Machine-learning estimates, not calculations

{"compound": "HfO2", "space_group": "Pca21", "system": "Cr interstitial immediately neighbouring the Hf vacancy", "method": "estimated HSE06", "binding energy associated with v_Hf(-2) + Cr_i(+2) → v_Hf–Cr_i(0) [eV]": 5.15}
{"compound": "4H-SiC", "system": "nearest-neighbour pair of F at a site normally held by C and O occupying one C site", "method": "estimated HSE06", "binding energy for F_C(+3) + O_C(+2) → F_C–O_C(+5) [eV]": -1.98}
{"compound": "rhombohedral LaAlO3", "space_group": "R-3c", "system": "complex of one Cd atom in place of a host La atom and Ti on the La sublattice at nearest-neighbour separation", "method": "ML-estimated HSE06", "pair binding energy at total charge +2 [eV]": 0.28}
{"compound": "alpha-Ge", "system": "Cl on Ge's site next to In on Ge's site", "method": "surrogate HSE06", "binding energy, neutral complex from neutral partners [eV]": 1.84}
{"compound": "HfZrO4", "space_group": "Pc", "system": "La_Hf substitutional defect directly beside the O_i defect, an ordered alloy", "method": "ML-predicted HSE06", "binding energy (positive if they attract) (La_Hf(-1) + O_i(0) → La_Hf–O_i(-1)) [eV]": 0.45}
{"compound": "alpha-Al2O3", "system": "complex of Sc in place of one Al atom and Zr at an Al site", "method": "estimated HSE06", "binding energy in the neutral charge state [eV]": 0.42}
{"compound": "monoclinic ZrO2", "space_group": "P21/c", "system": "one K atom in place of a host Zr atom in the first coordination shell of substitutional Mo on the Zr site", "method": "surrogate HSE06", "charge-neutral pair binding energy [eV]": 4.24}
{"compound": "low quartz (SiO2)", "system": "Zr_Si substitution next to an extra, interstitial iron atom", "method": "ML-HSE06", "binding energy evaluated at the valence band's top [eV]": 0.42}
{"compound": "InGaZnO4", "space_group": "P2/m", "system": "one Sn atom in place of a host In atom directly beside one B atom in place of a host Zn atom, an ordered alloy", "method": "ML-predicted HSE06", "binding energy (positive if they attract) (between neutral defects) [eV]": -0.28}
{"compound": "β-Ga2O3", "system": "interstitial F next to interstitial F", "method": "ML-predicted HSE06", "binding energy (positive if they attract) (Fermi level at the host's own trapped hole's level) [eV]": 0.52}
{"compound": "wurtzite GaN", "system": "interstitial Cl next to interstitial F", "method": "estimated HSE06", "association energy for Cl_i(+1) + F_i(+1) → Cl_i–F_i(+2) [eV]": 0.53}
{"compound": "zinc-blende GaAs", "system": "nearest-neighbor pair of interstitial K and Ca substituting for Ga", "method": "estimated HSE06", "binding energy (positive if they attract) (Fermi level at the valence band's top) [eV]": 0.45}
{"compound": "wurtzite AlN", "system": "substitutional Zn on the Al site and As at a site normally held by N on neighbouring sites", "method": "ML-estimated HSE06", "defect-pair binding energy for As_N(+1) + Zn_Al(-1) → As_N–Zn_Al(0) [eV]": 1.29}